Machine-learning estimates, not calculations

NiAl(110) deposited on Mo₃Al₂C(110) was studied in ML-r2SCAN+rVV10, where its work of separation equals 3.41 J/m².

Fd-3m LaMg2(100) on Im-3m Cs(100) was studied in ML-r2SCAN+rVV10, where its work of separation equals 0.59 J/m².

Within ML-r2SCAN+rVV10, P4/mmm BaNb4O6(001) on P63/mmc AuSn(10-10) is found to have a work of separation of 0.91 J/m².

hexagonal GaN(10-10) deposited on SrSe(100) was studied in ML-r2SCAN+rVV10, where its work of separation equals 0.75 J/m².